Surrogate-model predictions

Crystal & Method & Remark & W_sep [J m-2] \\
\hline
rhombohedral PtTe(0001)/cubic Fe(111) interface & surrogate r2SCAN+rVV10 & - & 2.59 \\
orthorhombic LaRh(010)/cubic Ca(111) interface & surrogate r2SCAN+rVV10 & - & 1.12 \\
hexagonal NdGa₂(10-11)/MAX-phase Zr₂InN(0001) interface & surrogate r2SCAN+rVV10 & - & 3.01 \\
cubic KBr(100)/tetragonal PdS(001) interface & surrogate r2SCAN+rVV10 & - & 0.46 \\
Ce(001) on TiSi-ended Ti5Si3(0001) (Mn5Si3 structure) & surrogate r2SCAN+rVV10 & this method has passed no lab check, and failed one on pairs that react & 2.75 \\
tetragonal W₂B(101)/orthorhombic V₆Si₅(011) interface & surrogate r2SCAN+rVV10 & - & 4.79 \\
bcc Ta(100)/rhombohedral HgIn(01-12) interface & surrogate r2SCAN+rVV10 & - & 2.62 \\
C15 LuIr₂(110)/cubic NaBr(110) interface & surrogate r2SCAN+rVV10 & this method failed a lab check: work of separation & 0.85 \\
trigonal AlPO₄(0001)/hexagonal AgCoO₂(0001) interface & surrogate r2SCAN+rVV10 & - & 1.23 \\
Fm-3m TbN(100) on I-42d CdSnAs2(110) & surrogate r2SCAN+rVV10 & - & 0.75 \\
tetragonal SnO₂(100)/orthorhombic YAlO₃(100) interface & surrogate r2SCAN+rVV10 & - & 1.44 \\
cubic Ge(111)/orthorhombic ScAlO₃(001) interface & surrogate r2SCAN+rVV10 & - & 1.18 \\